To the reader: each result here is what a machine-learned model estimates the named functional would give, not a calculation or measurement. Some random noise has been added.

Note on the first-neighbour pair formed by one Ru atom in an interstitial position and W on the Si sublattice in Si (Fd-3m): complex binding energy (sum of the two neutral formation energies minus that of the neutral pair) with surrogate HSE06 is 1.9 eV.
Note on the nearest-neighbour configuration of Na on a host lattice site and Ca occupying one Ge site in germanium: pair stabilization energy (energy saved by combining two neutral defects into a neutral complex) with surrogate HSE06 is about 2.92 eV.
Surrogate HSE06 defect-defect binding energy for an interstitial H atom adjacent to one Cu atom in place of a host Si atom in SiGe (remark: all defects neutral): about 1.9 eV.
For a system consisting of the nearest-neighbour pair of Cr on a host lattice site and Cl on a host lattice site in Si, the surrogate HSE06 pair binding energy (neutral charge states, negative if unbound) is 1.95 eV.
Question: For an extra Fe atom between lattice sites paired with the Hf_Ge substitutional defect at nearest-neighbour distance in SiGe (F-43m), what is the pair binding energy (neutral charge states, negative if unbound) in surrogate HSE06? Answer: 1.67 eV.
The surrogate HSE06 number for the defect-pair binding energy of one Bi atom in place of a host Ge atom and one Zr atom in place of a host Ge atom in adjacent positions in the Ge (Fd-3m) lattice (remark: all defects neutral) is 1.5 eV.
Property: neutral-state binding energy; system: an interstitial Cl atom directly beside the Ag interstitial in germanium; surrogate HSE06 value: 1.2 eV.
With surrogate HSE06, the binding energy (energy released when two neutral defects form a neutral pair) for the first-neighbour pair formed by H at a site normally held by Ge and the Co_i defect in SiGe (F-43m) is 3.5 eV.
Q: What is the surrogate HSE06 binding energy (drop in energy from two distant neutral defects to one neutral pair) for the 1NN complex of the Cd_Ge substitutional defect with Mg at a site normally held by Ge in SiGe? A: about 0.51 eV.
With exchange and correlation described by surrogate HSE06, the defect-defect binding energy for one Cl atom in an interstitial position directly beside Ta at an interstitial site in germanium (remark: all defects neutral) is 0.4 eV.
Modelling Pt substituting for Si adjacent to Co at an interstitial site in SiGe, ordered as zinc blende (the real alloy is random) (remark: all defects neutral) with surrogate HSE06, one finds that the pair binding energy is about 1.7 eV.
The value we adopt for the surrogate HSE06 pair binding energy (neutral charge states, negative if unbound) of a single Sc atom replacing Si and vanadium at a site normally held by Si on neighbouring sites in SiGe (F-43m) is 1.55 eV.
The value we adopt for the surrogate HSE06 defect-pair binding energy (all species neutral, positive for attraction) of the Sr-on-Si substitution directly beside Zn occupying one Si site in silicon is 1.6 eV.
Property: pair binding strength (energy by which the neutral pair lies below its separate neutral constituents); system: silicon with a substitutional Ag atom sitting right next to substitutional Sc on the Si site; surrogate HSE06 value: 1.60 eV.
Within surrogate HSE06, the neutral binding energy (referenced to the two isolated neutral defects, positive if pairing is favoured) for one Mn atom in an interstitial position next to substitutional Bi on the Ge site in SiGe (F-43m) comes to 0.3 eV.
